Machine-learning estimates, not calculations

| formula | symmetry | system | theory | remark | result |
|---|---|---|---|---|---|
| ferroelectric orthorhombic hafnium oxide | - | Ca–Sc complex (Ca_Hf–Sc_Hf) | ML-estimated HSE06 | shallow levels aren't counted | transition level above valence band (0/-1) 0.96 eV |
| tetragonal zirconia | P42/nmc, no. 137 | V_Zr-mediated Ba_Zr diffusion, q = -6 | surrogate r2SCAN | - | migration barrier 3.18 eV |
| 4H-silicon carbide | P63mc, no. 186 | Ti–Zn complex (Ti_Si–Zn_C) | ML-estimated HSE06 | shallow levels aren't counted | transition level above valence band (+2/+1) 0.07 eV |